Estimates from a network trained on simulations for real and hypothetical materials:

We ran ML-r²SCAN with hybrid band edges, after melting in r²SCAN on amorphous In2Si2O7 on Si (remark: this method failed a lab check) and found that its electron barrier is -0.1 eV.
When a 4H-SiC channel with an amorphous ZnO dielectric is calculated with ML-r²SCAN with hybrid band edges (remark: a learned potential made the glass; this method failed a lab check), the electron barrier is -1.8 eV.
We ran ML-r²SCAN with hybrid band edges on an AlGaAs₂ channel with an amorphous Zr₀.₆Nd₀.₄O₁.₈ dielectric (remark: a learned potential made the glass; this method failed a lab check; 4f levels left out) and found that its electron barrier is 1.1 eV.
We ran ML-r²SCAN with hybrid band edges on amorphous Ho0.8Mg0.2O1.4 on Si3Ge (remark: a learned potential made the glass; this method failed a lab check; 4f levels left out) and found that its electron barrier is 1.9 eV.
We ran ML-r²SCAN with hybrid band edges on a GaN channel with an amorphous Ho₀.₆Al₀.₄O₁.₅ dielectric (remark: a learned potential made the glass; this method failed a lab check; 4f levels left out) and found that its electron barrier is 1.8 eV.
We ran ML-r²SCAN with hybrid band edges on an InGaP₂ channel with an amorphous Si₀.₄Ti₀.₆O₂ dielectric (remark: a learned potential made the glass; this method failed a lab check) and found that its electron barrier is 1.3 eV.
When a 4H-SiC channel with an amorphous Dy₀.₆Hf₀.₄O₁.₇ dielectric is calculated with ML-r²SCAN with hybrid band edges (remark: a learned potential made the glass; this method failed a lab check; 4f levels left out), the electron barrier is 0.3 eV.
We ran ML-r²SCAN with hybrid band edges on a 4H-SiC channel with an amorphous Si₀.₆Ca₀.₄O₁.₆ dielectric (remark: a learned potential made the glass; this method failed a lab check) and found that its electron barrier is 1.9 eV.
When a 1L-WSe₂ channel with an amorphous La₀.₉Zn₀.₁O₁.₄₅ dielectric is calculated with ML-r²SCAN with hybrid band edges (remark: a learned potential made the glass; this method failed a lab check), the electron barrier is 3.0 eV.
We ran ML-r²SCAN with hybrid band edges on amorphous Al0.5Sc0.5O0.91N0.39 on monolayer MoS2 (remark: a learned potential made the glass; this method failed a lab check) and found that its electron barrier is 2.3 eV.
When a GaN channel with an amorphous TaN₀.₄₅O₁.₈₂ dielectric is calculated with ML-r²SCAN with hybrid band edges (remark: a learned potential made the glass; this method failed a lab check), the electron barrier is 0.8 eV.
When a Ga₂AsP channel with an amorphous Al₀.₈Ta₀.₂O₁.₇ dielectric is calculated with ML-r²SCAN with hybrid band edges (remark: a learned potential made the glass; this method failed a lab check), the electron barrier is 1.7 eV.
When a GaN channel with an amorphous CuHf₀.₅₂O₁.₂₂ dielectric is calculated with ML-r²SCAN with hybrid band edges (remark: a learned potential made the glass; this method failed a lab check), the electron barrier is 0.7 eV.
When a 4H-SiC channel with an amorphous TaSmO₄ dielectric is calculated with ML-r²SCAN with hybrid band edges (remark: a learned potential made the glass; this method failed a lab check; 4f levels left out), the electron barrier is 0.3 eV.
We ran ML-r²SCAN with hybrid band edges on a 1L-WS₂ channel with an amorphous SiN₀.₅₂O₁.₂₂ dielectric (remark: a learned potential made the glass; this method failed a lab check) and found that its electron barrier is 2.3 eV.
When amorphous Hf0.6Ho0.4O2.2 on 4H-SiC is calculated with ML-r²SCAN with hybrid band edges (remark: a learned potential made the glass; this method failed a lab check; 4f levels left out), the electron barrier is 0.7 eV.